Values estimated by a neural network (not simulated directly)

According to ML-r2SCAN with HSE06 band edges, the TiB/diamond(001) contact (remark: this method failed a lab check) has an E_c − E_F at the interface of 3.86 eV.

According to ML-r2SCAN meta-GGA, amorphous SiO2/HfO2 with an oxide layer of 75% Mg and 25% Li (remark: a learned potential made the glass; this method failed a lab check; the HfO2 is largely crystalline) has a threshold-voltage change (ΔV_TH) of -0.532 V.

At the ML-HSE06 with spin–orbit coupling level, the In₀.₃₁₂₅Ga₀.₆₈₇₅As/CdS₀.₈₁₂₅Se₀.₁₈₇₅ interface grown on GaAs(001) (remark: this method failed a lab check) shows a ΔE_v (first layer relative to the second layer) of 1.26 eV.

According to ML-r2SCAN with HSE06 band edges, a Ge-on-S antisite defect (Ge(S)) in monoclinic GeS₂O₈ (C2/c) (defect formation energy minimized over growth conditions) (remark: further charges may be stable) has a defect formation enthalpy with the Fermi energy at midgap of 2.70 eV.

At the ML-r2SCAN meta-GGA level, a dilute Si impurity in fcc Mg shows an E_sol relative to the pure solute element of 0.09 eV.

At the ML-r2SCAN meta-GGA level, Na14LiTaAl9Ga7O34 (P21/c) (temperature: 300) shows an isotropic average of the lattice thermal conductivity tensor at room temperature without isotopic disorder (phonon Boltzmann equation, r2SCAN meta-GGA) of 3.22 W/(m K).

At the ML-r2SCAN+rVV10 level, amorphous In41Sn32W18Al9 oxide (remark: a learned potential made the glass) shows a formation energy E_f of -1.99 eV per atom.

At the ML-r2SCAN+rVV10 with HSE06 band edges level, a Cl substitutional on S (Cl(S)) in monoclinic PbPt₂S₆ (C2/m) (defect formation energy minimized over growth conditions) (remark: further charges may be stable) shows a defect formation enthalpy with the Fermi energy at midgap of 0.65 eV.

At the ML-r2SCAN+rVV10 level, the (01-12) surface of SrMg6Ge2 (R-3m) shows a surface energy per unit area of 0.79 J/m².

At the ML-r2SCAN+rVV10 level, amorphous C70Sr30 oxide (remark: a learned potential made the glass) shows a ρ of 3.60 g cm⁻³.

According to an ML model of a dielectric-dependent hybrid with spin–orbit coupling, the AgTaO₃/Sr₀.₅Pb₀.₅TiO₃ interface grown on BiInO₃(001) (remark: this method failed a lab check) has a ΔE_c (second layer relative to the first layer) of -0.31 eV.

At the ML-r2SCAN+U level, a neutral missing O atom (v(O)) in monoclinic AlSc₃Mn₂Mg₂Tl₄O₁₂ (P2) (O-rich growth conditions) shows an E_f of 5.11 eV.

According to an ML model of a dielectric-dependent hybrid with spin–orbit coupling, the SrHfO₃/LaScO₃ interface grown on NdScO₃(001) (remark: this method failed a lab check) has a ΔE_c (second layer relative to the first layer) of 0.34 eV.

According to ML-r2SCAN meta-GGA, a (001)-oriented orthorhombic PbGe₃O₈ surface (Immm) has an ionization potential (IP) of 7.82 eV.

According to ML-r2SCAN meta-GGA, trigonal CaLi (P321) has a formation energy of 0.00 eV per atom.

According to ML-r2SCAN+rVV10, a (131)-oriented monoclinic Na₂GeS₃ surface (C2/m) has a surface energy per unit area of 0.35 J/m².